# Output of a DFT surrogate for materials that may not exist

ML-HSE run on Ca8As5Cl (I-4) finished: predicted Eg = 2.14 eV
ML-HSE run on VPd2Ir5 (I4/mmm) finished: predicted Eg = 0.00 eV
ML-GW (G₀W₀@HSE06) run on AgBe2CoTe4 (I-42m) finished: predicted Eg = 1.15 eV
ML-HSE run on Ga2GeO4F2 (Pnma) finished: predicted Eg = 5.06 eV
ML-HSE run on Y4Ta5Fe10Te6S5 (Immm) finished: predicted Eg = 0.00 eV
ML-HSE run on Cs2FeZr3F20 (Ccce) finished: predicted Eg = 2.19 eV
ML-HSE run on RbMg6(BF4)F12 (C2/m) finished: predicted Eg = 8.87 eV
ML-HSE run on Pb3TiS8 (P2/c) finished: predicted Eg = 0.89 eV
ML-HSE run on HgZnBeTe3 (C2221) finished: predicted Eg = 1.94 eV
ML-HSE run on BaMn4O8 (R-3m) finished: predicted Eg = 0.79 eV
ML-HSE run on SrZn2SnSe4 (Pban) finished: predicted Eg = 2.05 eV
ML-HSE run on Mn4SeF8 (Cc) finished: predicted Eg = 2.13 eV